These calculated values have been blurred a little, so none is exact

## alpha-quartz silicon(IV) oxide, Ge_{Si}–V_{Si} pair
approximate HSE06 results
remark: a lower state of Ge_Si–v_Si(+1) may be missing; Ge_Si–v_Si can rearrange into a lower defect
pairing energy (Ge_{Si}⁰ + V_{Si}⁰ + h⁺ -> (Ge_{Si}–V_{Si})⁺, positive means attraction): 1.54 eV

## 4H-carborundum, S_{C}–S_{C} pair
approximate HSE06 results
pairing energy (neutral pair from neutral constituents, positive means attraction): 0.37 eV

## cubic yttrium sesquioxide, Al_{Y}–Hf_{Y} pair
approximate HSE06 results
pairing energy (Al_{Y}⁻ + Hf_{Y}⁰ -> (Al_{Y}–Hf_{Y})⁻, positive means attraction): 0.72 eV

## α-aluminum(III) oxide (#167), C_{Al}–Zn_{Al} pair
approximate HSE06 results
pairing energy (C_{Al}⁻ + Zn_{Al}⁻ -> (C_{Al}–Zn_{Al})²⁻, positive means attraction): -0.56 eV

## HfZrO4 (Pc), C on O's site next to Si on Hf's site, an ordered alloy
approximate HSE06 results
pairing energy (C_{O}²⁻ + Si_{Hf}⁰ -> (C_{O}–Si_{Hf})²⁻, positive means attraction): 1.2 eV

## HfO2 (Pca21), F on O's site next to a vacancy of Hf
approximate HSE06 results
remark: F_O–v_Hf(-5) may not be converged; F_O–v_Hf can rearrange into a lower defect; v_Hf(-4) may not be converged; v_Hf can rearrange into a lower defect
pairing energy (F_{O}⁻ + V_{Hf}⁴⁻ -> (F_{O}–V_{Hf})⁵⁻, positive means attraction): 0.44 eV

## rutile tin(IV) oxide (#136), Ta_{Sn}–V_{O} pair
approximate HSE06 results
pairing energy (neutral pair from neutral constituents, positive means attraction): -0.2 eV

## beta-gallium sesquioxide (#12), Be_{Ga}–S_{O} pair
approximate HSE06 results
pairing energy (neutral pair from neutral constituents, positive means attraction): 0.68 eV